Learned estimates of DFT results for known or invented materials.

crystal & space group & case & method & remark & result \\
\hline
hexagonal Ti$_{3}$Te$_{4}$ & P6$_{3}$/m, #176 & - & ML-DFT (r2SCAN) & - & electron-phonon resistivity at 300 K 124 uOhm cm \\
tetragonal UNiC$_{2}$ & P4/nmm, #129 & - & ML-r²SCAN, quasi-harmonic to first order & - & direction-averaged linear expansion coefficient α$_{L}$(300 K) computed with the r2SCAN functional 8 ×10⁻⁶ K⁻¹ \\
MoCu on AlN(0001) & - & - & ML-DFT (r2SCAN) & - & areal energy density of the interface 2.3 J/m² \\
crystalline Mo3MgC4 on amorphous ZrO2 & - & - & ML-DFT (r2SCAN) & a learned potential made the glass & work of separation W$_{sep}$ without relaxation 2.3 J/m² \\
hexagonal Ba$_{2}$Mo$_{3}$O$_{8}$ & P6$_{3}$mc, #186 & at T = 300 K & ML-r²SCAN+U & - & phonon thermal conductivity of the isotopically pure crystal 4 W m⁻¹ K⁻¹ \\
triclinic La$_{4}$Zr$_{3}$O$_{12}$ & P1, #1 & H interstitial defect, under the most favorable growth conditions for the defect & ML-r²SCAN with HSE06 band edges & further charges may be stable & formation energy with the Fermi level at midgap 0.5 eV \\
NiCoAs4O12 & C2/c & at 300 K & ML-r²SCAN+U & - & phonon thermal conductivity of the isotopically pure crystal 6 W m⁻¹ K⁻¹ \\
La impurity in Al at T = 750 K & - & - & ML-DFT (r2SCAN) & - & intergranular segregation free energy -1.8 eV \\
monoclinic NpOF$_{2}$ & C2, #5 & (011) facet & ML-r²SCAN+rVV10 & - & specific surface energy 0.8 J/m² \\
monoclinic Sc$_{3}$Ta$_{3}$N$_{8}$ & P2$_{1}$/c, #14 & (11$\bar{1}$) facet & ML-DFT (r2SCAN) & - & specific surface energy 1.4 J/m² \\
monoclinic SrGa$_{3}$(PO$_{4}$)$_{3}$ & Cm, #8 & - & ML-r²SCAN+U & - & effective mass of holes 6 m_e \\
amorphous Nb2O5-Bi2O3-La2O3-P2O5 (21 mol% Bi2O3, 17 mol% La2O3 and 9 mol% P2O5, balance Nb2O5) & - & - & ML-r²SCAN+rVV10 & a learned potential made the glass & gravimetric density 5.5 g/cm³ \\
orthorhombic K$_{2}$NpO$_{4}$ & Pbam, #55 & - & ML-r²SCAN+U & - & estimated band gap E$_{g}$ 2.3 eV \\
Al$_{0.55}$Ta$_{0.31}$Zr$_{0.08}$Si$_{0.06}$O$_{x}$N$_{y}$ glass (N/(N+O) = 0.33) & - & - & ML-r²SCAN+rVV10 & a learned potential made the glass & Young's modulus E 154 GPa \\
orthorhombic Rb$_{2}$AgVS$_{4}$ & Fddd, #70 & - & ML-DFT (r2SCAN) & - & ε$_{∞}$ (r2SCAN) 4.2 \\
junction between Cd$_{0.0625}$Mg$_{0.9375}$S$_{0.75}$Te$_{0.25}$ and ZnSe, pseudomorphic on InP(110) & - & - & ML-HSE06 + SOC & this method failed a lab check & conduction band lineup (ZnSe measured from Cd$_{0.0625}$Mg$_{0.9375}$S$_{0.75}$Te$_{0.25}$) -0.7 eV \\
H-terminated diamond (100)/Nb$_{3}$Os interface & - & - & ML-r²SCAN with HSE06 band edges & this method failed a lab check & electron Schottky barrier 4.4 eV \\
monoclinic WO(As$_{2}$O$_{7}$) & C2/m, #12 & Nb-for-W substitution & ML-r²SCAN+rVV10 with HSE06 band edges & further charges may be stable & acceptor ionization energy (0/-1) 1.4 eV \\
In$_{0.72}$Mg$_{0.19}$Al$_{0.09}$O$_{1.405}$ glass & - & - & ML-r²SCAN+rVV10 & a learned potential made the glass & energy of formation ΔE$_{f}$ -2.1 eV atom⁻¹ \\
monoclinic Ti$_{2}$As$_{2}$O$_{7}$ & C2, #5 & (001) facet & an ML model of the study of adsorption in HSE06+D4 (starting from r²SCAN's structures) & - & ΔE$_{ads}$(OH) at the HSE06-D4 level 1.9 eV \\
junction between MgTe$_{0.4375}$S$_{0.5625}$ and In$_{0.625}$Al$_{0.3125}$Ga$_{0.0625}$As$_{0.75}$P$_{0.25}$, pseudomorphic on In$_{0.25}$Ga$_{0.75}$As(001) & - & - & ML-HSE06 + SOC & this method failed a lab check & conduction band lineup (In$_{0.625}$Al$_{0.3125}$Ga$_{0.0625}$As$_{0.75}$P$_{0.25}$ measured from MgS$_{0.5625}$Te$_{0.4375}$) -0.7 eV \\
orthorhombic CuWO$_{4}$ & Imma, #74 & (103) facet & ML-r²SCAN+U+rVV10 & - & IP 7.6 eV \\
Ta2B2N & P21/m & - & ML-DFT-PBEsol & - & electron-phonon resistivity at 300 K 22 uOhm cm \\
orthorhombic Ca$_{2}$Mg$_{3}$Al$_{4}$Ag$_{3}$Pt$_{4}$ & Pmma, #51 & - & ML-DFT-PBEsol & - & bulk modulus B 91 GPa \\
tetragonal Th$_{2}$ZnP$_{2}$O$_{2}$ & P$\bar{4}$m2, #115 & temperature: 300 & ML-DFT (r2SCAN) & - & κ$_{L}$ (avg., isotopically pure, 300 K, r2SCAN-BTE) 8 W m⁻¹ K⁻¹ \\
cubic Mo$_{53}$Sb & F$\bar{4}$3m, #216 & - & ML-hybrid DFT (HSE06) & - & ΔE$_{f}$ 0.0 eV atom⁻¹ \\
tetragonal ThMnPtS$_{4}$ & I4$_{1}$/a, #88 & - & ML-DFT (r2SCAN) & - & shear modulus 21 GPa \\
monoclinic Zn$_{2}$Te$_{3}$S$_{3}$O$_{8}$ & P2$_{1}$, #4 & - & ML-r²SCAN+U & - & bulk modulus B 23 GPa \\
BAs (110)/RhIn interface & - & - & ML-DFT (r2SCAN) & - & areal energy density of the interface 1.2 J/m² \\
C10H12N6O2 & P21/c & - & ML-r²SCAN+rVV10 & - & m$_{e}$* 5 m_e \\
tetragonal HfRhIrAu & I$\bar{4}$m2, #119 & - & ML-DFT (r2SCAN) & - & ΔE$_{f}$ -0.6 eV atom⁻¹ \\
As$_{7}$Ga$_{7}$Ge$_{20}$S$_{30}$Te$_{36}$ glass & - & - & ML-r²SCAN+D3 & a learned potential made the glass & per-atom formation energy -0.1 eV atom⁻¹ \\